Task: estimate the ML-HSE06 on a learned potential's paths result for vacancy-mediated arsenic self-diffusion in ZrAs2O7 (zirconium pyroarsenate) (space group C2/c) (ion charge: 3, path: the easiest).
Answer: migration barrier Em 1.82 eV

Task: estimate the ML-HSE06 on a learned potential's paths result for vacancy-mediated oxygen self-diffusion in C15H10ClN3O5 (space group P-1) (ion charge: -2, path: the easiest).
Answer: migration barrier Em 0.95 eV

Q: What does ML-r²SCAN on a learned potential's paths give for Be migration by the vacancy mechanism in Zn2Be7S8 (space group P-4m2) (charge: 1, path: the easiest)?
A: The migration barrier Em is 1.50 eV.

Task: estimate the ML-HSE06 on a learned potential's paths result for S migration by the vacancy mechanism in Ba2Cu3VS6 (space group C2/c) (charge: -2, path: the easiest).
Answer: migration barrier Em 0.84 eV

Q: What does ML-r²SCAN on a learned potential's paths give for interstitial germanium (Ge_i) diffusion in Y3Ge4 (yttrium germanide) (space group Cmcm) (path: the easiest)?
A: The migration barrier Em is 0.41 eV.

Task: estimate the ML-r²SCAN on a learned potential's paths result for vacancy-mediated oxygen self-diffusion in K2UO4 (potassium uranate) (space group I4/mmm) (ion charge: -2, path: the easiest).
Answer: migration barrier Em 0.62 eV

Q: What does ML-r²SCAN on a learned potential's paths give for Cu migration by the interstitial mechanism in Nb3CuSi (space group Pm-3m) (path: the easiest)?
A: The migration barrier Em is 0.32 eV.

Q: What does ML-HSE06 on a learned potential's paths give for vacancy-mediated oxygen self-diffusion in ScVWO7 (scandium vanadium tungsten oxide) (space group P2_1/m) (ion charge: -2, path: the easiest)?
A: The migration barrier Em is 0.78 eV.

Task: estimate the ML-HSE06 on a learned potential's paths result for O migration by the interstitial mechanism in Zn3SnO5 (space group Pmn21) (path: the easiest).
Answer: migration barrier Em 1.08 eV

Task: estimate the ML-r²SCAN on a learned potential's paths result for vacancy-mediated strontium self-diffusion in Sr2TiO4 (strontium orthotitanate) (space group P4_322) (ion charge: 2, path: the easiest).
Answer: migration barrier Em 1.27 eV

Task: estimate the ML-r²SCAN+rVV10 on a learned potential's paths result for vacancy-mediated tellurium self-diffusion in Ce5Te6 (cerium telluride) (space group P-3m1) (path: the easiest).
Answer: migration barrier Em 1.36 eV

Task: estimate the ML-r²SCAN on a learned potential's paths result for vacancy-mediated oxygen self-diffusion in Ba7SrGe8O24 (space group I4mm) (ion charge: -2, path: the easiest).
Answer: migration barrier Em 0.83 eV

Q: What does ML-r²SCAN on a learned potential's paths give for interstitial aluminum (Al_i) diffusion in InAl2Ge2 (indium aluminum germanide) (space group P-3m1) (path: the easiest)?
A: The migration barrier Em is 0.54 eV.

Task: estimate the ML-r²SCAN on a learned potential's paths result for Pd migration by the vacancy mechanism in CaPdBi (space group Pnma) (path: the easiest).
Answer: migration barrier Em 1.04 eV

Task: estimate the ML-HSE06 on a learned potential's paths result for vacancy-mediated oxygen self-diffusion in Na2Al3SbO8 (space group P-1) (ion charge: -2, path: the easiest).
Answer: migration barrier Em 0.91 eV

Q: What does ML-r²SCAN on a learned potential's paths give for interstitial rhodium (Rh_i) diffusion in Ca4RhPd intermetallic (space group C2/c) (path: the easiest)?
A: The migration barrier Em is 0.62 eV.